Calculated results with some random noise added

With approximate r2SCAN, we obtain for the -1 state of interstitial Au atoms in Cu2O (cuprite) (remark: The lowest form's or the saddle's largest moves, in the smaller cell and then in HSE06, add up to over 0.8 Å, so HSE06's value is less sure) a migration barrier (in all three dimensions) of 0.73 eV.
With approximate HSE06, we obtain for the Be-on-Si substitution and the Ga_Si substitutional defect on neighbouring sites in 4H-SiC a -2/-3 level relative to the VBM of 1.9 eV.
Calculations on substitutional F on the O sublattice next to a V_Sc vacancy in C-type Sc2O3 with approximate HSE06 (remark: the host may rearrange around F_O–v_Sc(+1)) yield a ε(+1/-2) above the valence band maximum of 2.12 eV.
Calculations on the +2 state of Sn in interstitial configuration in zinc-blende ZnS with approximate HSE06 (remark: In r2SCAN a form with the displaced host atom further from the guest, or the host further rearranged, lies up to 0.2 eV below the lowest compact form) yield a migration energy (in all three dimensions) of 0.28 eV.
Calculations on the C-on-O substitution and Al occupying one Zr site side by side in monoclinic ZrO2 (space group P21/c) with approximate HSE06 (remark: the host may rearrange around Al_Zr–C_O(+5); Al_Zr–C_O(+5) may not be converged; C_O(+6) may not be converged) yield an energy released by the reaction Al_Zr(-1) + C_O(+6) → Al_Zr–C_O(+5) of 2.7 eV.
Calculations on a P atom occupying an In site paired with P replacing an In atom in zinc-blende InP with approximate HSE06 yield a binding energy of the pair in charge state -2 of 0.53 eV.
With approximate HSE06, we obtain for a complex of one Y atom in place of a host La atom and the V_La defect at nearest-neighbour separation in hexagonal La2O3 (space group P-3m1) (remark: the host may rearrange around Y_La–v_La(-1)) a thermodynamic -1/-3 level above the valence band of 2.06 eV.
Calculations on hafnium at a silicon site paired with an O_N substitution in beta-Si3N4 (space group P63/m) with approximate HSE06 (remark: the host may rearrange around Hf_Si–O_N(-1)) yield a -1/-3 transition level relative to the CBM (downward) of 1.13 eV.
Calculations on the Ca_Ga-Fe_Ga pair in α-GaN with approximate HSE06 yield a position of the +1/0 level above the VBM of 0.15 eV.
Calculations on the first-neighbour pair formed by a single F atom replacing O and the Ge vacancy in rutile GeO2 (space group P42/mnm) with approximate HSE06 (remark: F_O–v_Ge can rearrange into a lower defect) yield a -2/-3 level relative to the VBM of 1.51 eV.
With approximate HSE06, we obtain for C at an O site in α-Al2O3 a position of the +2/0 level above the VBM of 3.13 eV.
With approximate HSE06, we obtain for a complex of a B atom occupying a C site and an extra, interstitial C atom in diamond (C) a thermodynamic charge transition level (0/-1) from the valence band of 2.64 eV.
Calculations on Mg substituting for Ti with a single O vacancy as its nearest neighbour in rutile TiO2 (space group P42/mnm) with approximate HSE06 (remark: sensitive to the host's soft mode; the host may rearrange around Mg_Ti–v_O(+2)) yield an association energy for Mg_Ti(0) + v_O(+2) → Mg_Ti–v_O(+2) of 0.4 eV.
Calculations on interstitial H as a nearest neighbour of the S-on-P substitution in 3C-GaP with approximate HSE06 yield a fixed-charge binding energy for S_P(+1) + H_i(-1) → S_P–H_i(0) of 1.1 eV.
With approximate HSE06, we obtain for Li substituting for Al as a nearest neighbour of a single Ge atom replacing Al in w-AlN (remark: at or just beyond a band edge in HSE06) a -1/-3 ionization level above the VBM of 5.62 eV.
With approximate HSE06, we obtain for substitutional Ge on the Si sublattice next to an extra, interstitial Cu atom in silicon a Fermi-level-dependent binding energy at the valence band's top of -0.16 eV.